Compound & Space group & Method & Mean phonon frequency [cm-1] \\
\hline
Ag6S3Sb2Se3 & P-1, no. 2 & ML-r2SCAN & 124 \\
CHLiP4O & P2_1/c, no. 14 & ML-r²SCAN+rVV10 & 534 \\
YZrF7 & P21/c & ML-r2SCAN & 277 \\
RaLiNdYO7 & P2/m & ML-r2SCAN & 301 \\
CLa4S2Se & P2/m, no. 10 & ML-r2SCAN & 161 \\
AsTe3Zr4 & Cmmm, no. 65 & ML-r2SCAN & 139 \\
Li4Al3Si3O12Cl & P-43n & ML-r2SCAN & 486 \\
Al7N8Y & Cm, no. 8 & ML-r2SCAN & 489 \\
FeGe2Hg4S7 & C2, no. 5 & ML-r2SCAN & 177 \\
Zr2CoPdSb2 & I-42d & ML-r2SCAN & 157 \\
Nb6FeNi & Pm-3 & ML-r2SCAN & 166 \\
GeHgSTe3Tl2 & Cm, no. 8 & ML-r²SCAN+rVV10 & 102 \\
Ba5S4Te & C2/m, no. 12 & ML-r²SCAN+rVV10 & 120 \\
K3Sc5Cr2Te3Se9 & C2/c & ML-r²SCAN+rVV10 & 147 \\
LiPS4Sr & Pnma, no. 62 & ML-r²SCAN+rVV10 & 247 \\
Hf4Nb4Al3BO24 & P-1 & ML-r2SCAN & 425 \\
AgCd9ErSe14Zn3 & Pnma, no. 62 & ML-r2SCAN & 122 \\
MgS2Zn & Cc, no. 9 & ML-r2SCAN & 229 \\
Br2ClInSr & P2_1/m, no. 11 & ML-r²SCAN+rVV10 & 97 \\
Na2Ni3O11TiV2 & P2_1, no. 4 & ML-r2SCAN & 365 \\
O14P2Pb3SeZn3 & P321, no. 150 & ML-r2SCAN & 384 \\
Na16Se32Si8SnSr7 & Cc, no. 9 & ML-r²SCAN+rVV10 & 157 \\
Al10KRbS16 & P-1, no. 2 & ML-r2SCAN & 265 \\
ErPdSb & F-43m, no. 216 & ML-r2SCAN & 122 \\
AlAs2Sc & R3m, no. 160 & ML-r²SCAN+rVV10 & 206 \\
Be2CdSe3 & P-1, no. 2 & ML-r²SCAN+rVV10 & 244 \\
AgGdO2 & Pna2_1, no. 33 & ML-r2SCAN & 238 \\
Ag2Al2STe3 & C2, no. 5 & ML-r²SCAN+rVV10 & 163 \\
B1 HoS & - & ML-r2SCAN & 185 \\
ThSb2S6 & P42/m & ML-r²SCAN+rVV10 & 184 \\
FeInO5Pt & Cc, no. 9 & ML-r2SCAN & 368 \\
Sr7CaCd2O10 & C2/m & ML-r2SCAN & 229 \\